ML-r²SCAN gives a Zr2Ni contact to InAlP2(110) an interfacial energy γ of -0.74 J/m2. ML-r²SCAN gives a Bi contact to c-BN(110) an interfacial energy γ of 3.42 J/m2. ML-r²SCAN predicts that ScNiGa2 on Si(001) has an interfacial energy γ of 0.73 J/m2. ML-r²SCAN gives a ScGa2 contact to Si(001), with interfacial Se an interfacial energy γ of 0.57 J/m2. ML-r²SCAN gives a Ti5Ge3 contact to Ge(111) an interfacial energy γ of 0.94 J/m2. ML-r²SCAN predicts that an Y3Si5 contact to AlSb(110) has an interfacial energy γ of 0.24 J/m2. ML-r²SCAN predicts that a Ta5Sb4 contact to c-BN(001) has an interfacial energy γ of 4.35 J/m2. ML-r²SCAN gives an Y2C contact to ZnO(000-1) an interfacial energy γ of -6.79 J/m2. ML-r²SCAN gives an YNi5 contact to 3C-SiC(001) an interfacial energy γ of 1.26 J/m2. ML-r²SCAN predicts that a MnSi contact to GaAs(001) has an interfacial energy γ of 2.25 J/m2. ML-r²SCAN predicts that an AuAl2 contact to AlGaSb2(110) has an interfacial energy γ of 0.77 J/m2. ML-r²SCAN gives a TiRu contact to Ge(110) an interfacial energy γ of 1.03 J/m2. ML-r²SCAN predicts that ZrPt3 on c-BN(001) has an interfacial energy γ of 4.10 J/m2. ML-r²SCAN predicts that NbIr on AlGaAs2(001) has an interfacial energy γ of 1.01 J/m2. ML-r²SCAN gives a PdSn3 contact to BeTe(001) an interfacial energy γ of 0.55 J/m2. ML-r²SCAN gives Y5Si3 on c-BN(001) an interfacial energy γ of 2.82 J/m2.